Neural-network predictions for possibly hypothetical materials.

| Formula | Space group | Case | Theory | Surface energy [J/m^2] |
|---|---|---|---|---|
| Ga₅Ti₇SbO₂₄ | C2, monoclinic | (001) slab | ML-r²SCAN | 1.09 |
| Al₁₉Au₈La₃ | P6₃/mmc, hexagonal | (101̄0) slab | ML-r²SCAN | 1.14 |
| Y₁₅Po₅Se₆S₁₀ | Cmc2₁, orthorhombic | (010) slab | ML-r²SCAN+rVV10 | 0.60 |
| AgBa₂RhO₄ | P4/mmm, tetragonal | (211) slab | ML-r²SCAN | 0.83 |
| ScMgHf2N4 | Imma | (110) surface | ML-PBEsol | 1.51 |
| UTi₂CaRb₂O₉ | P3̄m1, trigonal | (011̄1) slab | ML-r²SCAN | 0.69 |
| Co₇Ge₄ | Cmcm, orthorhombic | (061) slab | ML-r²SCAN | 1.43 |
| Np₃CdK₄O₁₂ | Im3̄m, cubic | (100) slab | ML-r²SCAN | 0.74 |
| Sn₂NiGd | Pnma, orthorhombic | (001) slab | ML-r²SCAN | 0.98 |
| PtTi₂B₃ | P2/m, monoclinic | (110) slab | ML-r²SCAN+rVV10 | 2.65 |
| Pt₃V | Pm3̄m, cubic | (221) slab | ML-r²SCAN | 2.14 |
| GaPt₄V₃ | P1̄, triclinic | (101̄) slab | ML-r²SCAN | 2.00 |
| Bi₆In₂Ca₅ | Pbam, orthorhombic | (110) slab | ML-r²SCAN | 0.50 |
| Hf₄AcN₆ | Cmcm, orthorhombic | (151) slab | ML-r²SCAN | 1.48 |
| Sr₆CaTiB₆O₁₈ | R3̄, rhombohedral | (022̄1) slab | ML-r²SCAN | 0.96 |
| LiGeSe₂ | C2/m, monoclinic | (010) slab | ML-r²SCAN+rVV10 | 0.36 |
| CoBeTi | P6₃/mmc, hexagonal | (101̄2) slab | ML-r²SCAN | 2.29 |
| Zr4CoCd | P4/mmm | (103) surface | ML-PBEsol | 1.72 |
| Mn4Co3 | R-3 | (10-10) surface | ML-r²SCAN | 2.37 |
| SnAu4C | Pnma | (100) surface | ML-r²SCAN | 0.62 |
| Ca₈As₂Se₅ | I4/mmm, tetragonal | (114) slab | ML-r²SCAN | 0.54 |
| Pt₃Pd₃Ni₂ | Immm, orthorhombic | (112) slab | ML-r²SCAN | 1.71 |
| CsHf2Cu2SiSb3O15 | P3m1 | (01-12) surface | ML-r²SCAN+D4 | 0.95 |
| AgLaO₂ | Pnnm, orthorhombic | (010) slab | ML-r²SCAN | 0.70 |